Surrogate-model predictions

crystal & functional & remark & work of separation [J/m²] \\
\hline
tetragonal HfH2 (112)/tetragonal LuVO4 (110) interface & ML-predicted r²SCAN+rVV10 & this method failed a lab check: work of separation & 2.02 \\
F-43m TbNiSb(110) on C2/c Ta2O5(110) & ML-predicted r²SCAN+rVV10 & - & 1.72 \\
cubic NbN (100)/rhombohedral Sb2Te2Se (0001) interface & ML-predicted r²SCAN+rVV10 & this method failed a lab check: work of separation & 0.73 \\
hexagonal NbAu2 (10-10)/hexagonal Sr (0001) interface & ML-predicted r²SCAN+rVV10 & - & 2.64 \\
cubic Pt (100)/hexagonal Pm (0001) interface & ML-predicted r²SCAN+rVV10 & - & 5.03 \\
cubic Fe3Al (110)/cubic Ni3Ge (110) interface & ML-predicted r²SCAN+rVV10 & - & 4.48 \\
rhombohedral KYS2 (10-14)/cubic PbS (100) interface & ML-predicted r²SCAN+rVV10 & - & 0.91 \\
rhombohedral SbI3 (10-11)/tetragonal Cu2ZnGeS4 (001) interface & ML-predicted r²SCAN+rVV10 & - & 0.33 \\
F-43m NbFeSb(110) on Fm-3m KI(110) & ML-predicted r²SCAN+rVV10 & - & 0.68 \\
Cmcm CaTi2O4(010) on Pm-3m YbHg(110) & ML-predicted r²SCAN+rVV10 & - & 1.93 \\
orthorhombic TiSi (110)/tetragonal Co2B (211) interface & ML-predicted r²SCAN+rVV10 & - & 3.71 \\
trigonal MgBr2 (0001)/orthorhombic LiC (101) interface & ML-predicted r²SCAN+rVV10 & - & 0.21 \\
tetragonal Mn3Ga (001)/tetragonal SnO (001) interface & ML-predicted r²SCAN+rVV10 & this method failed a lab check: work of separation & 1.31 \\
orthorhombic Mo2C (101)/cubic HfO2 (111) interface & ML-predicted r²SCAN+rVV10 & this method failed a lab check: work of separation & 1.72 \\
cubic YRh2 (111)/orthorhombic LaFeO3 (110) interface & ML-predicted r²SCAN+rVV10 & this method failed a lab check: work of separation & 2.78 \\
Li (110) deposited on SnO2 (100) & ML-predicted r²SCAN+rVV10 & this method failed a lab check: a work of adhesion's change between two substrates & 2.99 \\
cubic TmIn3 (100)/tetragonal MnIr (112) interface & ML-predicted r²SCAN+rVV10 & - & 3.16 \\
Pnma NiSi(001) on Fd-3m C(111) & ML-predicted r²SCAN+rVV10 & this method failed a lab check: work of separation & 4.17 \\
cubic ScSe (100)/monoclinic ZrTe3 (001) interface & ML-predicted r²SCAN+rVV10 & - & 1.13 \\
TiSi2 (010) [Fddd]/cubic BAs (110) interface & ML-predicted r²SCAN+rVV10 & this method failed a lab check: work of separation & 1.88 \\
rhombohedral KPrS2 (10-14)/cubic LiAlGe (110) interface & ML-predicted r²SCAN+rVV10 & - & 0.7 \\
orthorhombic HfTe5 (010)/tetragonal Ti4O5 (100) interface & ML-predicted r²SCAN+rVV10 & - & 1.21 \\
tetragonal BaTiO3 (110)/cubic Rb3AuO (110) interface & ML-predicted r²SCAN+rVV10 & - & 0.59 \\
orthorhombic Bi2SiO5 (110)/rhombohedral SrCN2 (01-12) interface & ML-predicted r²SCAN+rVV10 & - & 1.15 \\